Machine-learning estimates, not calculations

ThIr5 (0001) [P6/mmm] deposited on FeSn (0001) [P6/mmm] by ML-predicted r2SCAN+rVV10 → interface separation energy 4.9 J m-2
AlB2 (10-11) [P6/mmm] deposited on NbSe2 (0001) [P63/mmc] by ML-predicted r2SCAN+rVV10 → interface separation energy 0.6 J m-2
SrNbO3 (010) [Pnma] deposited on Cu3NbSe4 (100) [P-43m] by ML-predicted r2SCAN+rVV10 (remark: this method failed a lab check: work of separation) → interface separation energy 1.5 J m-2
VB2 (10-12) [P6/mmm] deposited on Sr2Nb2O7 (010) [Cmc21] by ML-predicted r2SCAN+rVV10 (remark: this method failed a lab check: work of separation) → interface separation energy 1.7 J m-2
BaZrN2 (001) [P4/nmm] deposited on KNdS2 (10-14) [R-3m] by ML-predicted r2SCAN+rVV10 → interface separation energy 1.1 J m-2
P6/mmm LaCu2(10-11) on I4mm Pb2ZrTiO6(110) [perovskite (100)] by ML-predicted r2SCAN+rVV10 (remark: this method failed a lab check: work of separation) → interface separation energy 1.8 J m-2
P6/mmm CoSn(10-10) on Fm-3m Ir(110) by ML-predicted r2SCAN+rVV10 → interface separation energy 4.2 J m-2
Pm-3m HfIr3(111) on Fdd2 PtF4(100) by ML-predicted r2SCAN+rVV10 (remark: this method failed a lab check: work of separation) → interface separation energy 2.6 J m-2
IrSi (101) [Pnma] deposited on RbNdSe2 (10-14) [R-3m] by ML-predicted r2SCAN+rVV10 (remark: this method failed a lab check: work of separation) → interface separation energy 1 J m-2
SrAl4O7 (001) [C2/c] deposited on CrSi2 (10-10) [P6222] by ML-predicted r2SCAN+rVV10 → interface separation energy 1.9 J m-2
SrF2 (110) [Fm-3m] deposited on MgRh2O4 (110) [Fd-3m] by ML-predicted r2SCAN+rVV10 → interface separation energy 1.2 J m-2
BaO2 (001) [I4/mmm] deposited on InGaSb2 (001) [P-4m2] [zincblende (100)] by ML-predicted r2SCAN+rVV10 → interface separation energy 0.5 J m-2
TiN (001)/ZnF2 (110) stack by ML-predicted r2SCAN+rVV10 (remark: this method failed a lab check: a work of adhesion's change between two substrates) → work of interfacial separation per unit area 1.1 J m-2
KBr (110) [Fm-3m] deposited on ZrO2 (101) [P42/nmc] by ML-predicted r2SCAN+rVV10 → interface separation energy 0.5 J m-2
Cmce Ga(100) on P6/mmm La10Si8O3(10-10) by ML-predicted r2SCAN+rVV10 → interface separation energy 1.9 J m-2
AcOBr (001) [P4/nmm] deposited on IrF3 (10-11) [R-3c] by ML-predicted r2SCAN+rVV10 → interface separation energy 0.6 J m-2